Surrogate-model predictions

When the oxygen–hydrogen complex (O_Al–H_i) in sapphire (aluminum oxide) is calculated with surrogate DFT-HSE06 (remark: shallow levels aren't counted), the Ec − ε(2+/+) is 5.53 eV.
We ran ML-predicted DFT-HSE06 on Ga on Cd's site next to interstitial Fe in zinc-blende CdTe (F-43m) (remark: shallow levels aren't counted) and found that its Ec − ε(2+/+) is 0.9 eV.
When the chromium–manganese complex (Cr_i–Mn_i) in monoclinic gallium(III) oxide is calculated with estimated DFT-HSE06, the pair binding energy ((Cr_i-Mn_i)• from Cr_i• + Mn_i×, positive = bound) is 0.66 eV.
When Al on C's site next to Cd on C's site in 4H-SiC (P63mc) is calculated with ML-estimated DFT-HSE06 (remark: shallow levels aren't counted), the Ec − ε(-/2-) is 0.96 eV.
When the calcium–silicon complex (CaMo–SiMo) in molybdenite (molybdenum disulphide) (P63/mmc, hexagonal) is calculated with ML-predicted DFT-HSE06, the pair binding energy (EF at midgap, positive = bound) is 0.53 eV.
We ran ML-estimated DFT-HSE06 on Fe migration by the interstitial mechanism in ZrO2 (P21/c) (monoclinic, charge +1) and found that its migration barrier is 2.68 eV.
When the silver–sodium complex (AgHf–NaHf) in monoclinic hafnia (P21/c, monoclinic) is calculated with surrogate DFT-HSE06, the pair binding energy ((Ag_Hf-Na_Hf)′′′ from Ag_Hf′′ + Na_Hf′, positive = bound) is 0.83 eV.
When W on Al's site next to a vacancy of Al in wurtzite AlN (P63mc) is calculated with surrogate DFT-HSE06, the pair binding energy ((W_Al-V_Al)••• from W_Al••• + V_Al×, positive = bound) is 0.52 eV.
We ran ML-estimated DFT-HSE06 on the carbon–cobalt complex (C_N–Co_i) in hexagonal gallium nitride and found that its pair binding energy (EF at midgap, positive = bound) is 1.39 eV.
We ran ML-DFT-HSE06 on the lithium–phosphorus complex (LiSi–PO) in sinoite (disilicon dinitride oxide) and found that its pair binding energy (EF at the VBM, positive = bound) is 7.31 eV.
When molybdenum diffusing interstitially in zinc-blende ZnSe (F-43m, cubic) (q = +2) is calculated with surrogate DFT-r2SCAN, the migration barrier is 0.96 eV.
We ran ML-DFT-HSE06 on the nitrogen–phosphorus complex (NO–PO) in B4 zinc oxide (remark: shallow levels aren't counted) and found that its ε(0/-) − Ev is 2.1 eV.
When Cl migration by the interstitial mechanism in TiO2 (P42/mnm) (rutile, charge +3) is calculated with estimated DFT-r2SCAN, the migration barrier is 1.23 eV.
We ran ML-predicted DFT-HSE06 on Hf migration by the interstitial mechanism in In2O3 (Ia-3) (bixbyite, charge +2) and found that its migration barrier is 1.93 eV.
We ran ML-predicted DFT-HSE06 on the vacancy–iron complex (V_Te–Fe_i) in cubic zinc telluride and found that its pair binding energy ((V_Te-Fe_i)× from V_Te× + Fe_i×, positive = bound) is 0.66 eV.
When the strontium–hydrogen complex (Sr_Si–H_i) in quartz (silica) (P3221, trigonal) is calculated with ML-DFT-HSE06 (remark: shallow levels aren't counted), the Ec − ε(2+/+) is 7.45 eV.
We ran ML-estimated DFT-HSE06 on the iron–oxygen complex (Fe_i–O_i) in silicon-I (remark: shallow levels aren't counted) and found that its Ec − ε(+/0) is 0.39 eV.
We ran estimated DFT-HSE06 on Ti on Si's site next to W on Si's site in HfSiO4 (I41/amd) and found that its pair binding energy ((Ti_Si-W_Si)′′′ from Ti_Si′ + W_Si′′, positive = bound) is -0.1 eV.
When the chlorine–gallium complex (ClS–GaZn) in zinc-blende ZnS (F-43m, cubic) is calculated with ML-predicted DFT-HSE06, the pair binding energy (neutral defects, positive = bound) is 1.4 eV.
When the lithium–sodium complex (LiBe–NaBe) in bromellite (beryllium oxide) is calculated with estimated DFT-HSE06, the pair binding energy ((Li_Be-Na_Be)′′ from Li_Be′ + Na_Be′, positive = bound) is -0.7 eV.
When the zinc–sodium complex (Zn_Ce–Na_i) in ceria (cerium dioxide) is calculated with surrogate DFT-HSE06 (remark: shallow levels aren't counted), the Ec − ε(+/0) is 2.66 eV.
We ran surrogate DFT-HSE06 on hydrogen diffusing interstitially in rhombohedral LAO (R-3c, rhombohedral) (q = +1) and found that its migration barrier is 0.5 eV.
When the barium–lithium complex (Ba_Ge–Li_i) in hexagonal germania is calculated with ML-DFT-HSE06, the pair binding energy (neutral defects, positive = bound) is 4.81 eV.
We ran surrogate DFT-HSE06 on Se migration by the vacancy mechanism in Si3N4 (P63/m) (β-phase, on N's site, paired with a vacancy of N, charge +2) and found that its migration barrier is 5.2 eV.
When the arsenic–lithium complex (As_Ge–Li_i) in diamond-cubic germanium is calculated with surrogate DFT-HSE06, the pair binding energy (EF at midgap, positive = bound) is -0.33 eV.
We ran ML-DFT-HSE06 on Be on C's site next to interstitial O in C (Fd-3m) and found that its pair binding energy ((Be_C-O_i)′ from Be_C′ + O_i×, positive = bound) is 2.35 eV.
We ran ML-DFT-HSE06 on the chlorine–strontium complex (ClSe–SrW) in 2H-tungsten diselenide (remark: shallow levels aren't counted) and found that its ε(+/0) − Ev is 0.18 eV.
We ran ML-estimated DFT-HSE06 on the vacancy–chlorine complex (V_N–Cl_i) in h-boron nitride and found that its pair binding energy ((V_N-Cl_i)•• from V_N• + Cl_i•, positive = bound) is 0.38 eV.
We ran ML-estimated DFT-HSE06 on the iodine–tungsten complex (IAs–WB) in cubic boron arsenide (remark: shallow levels aren't counted) and found that its ε(0/-) − Ev is 1.78 eV.
When P on O's site next to a vacancy of Zn in InGaZnO4 (P2/m) (an ordered alloy) is calculated with ML-estimated DFT-HSE06, the pair binding energy (EF at the CBM, positive = bound) is 0.07 eV.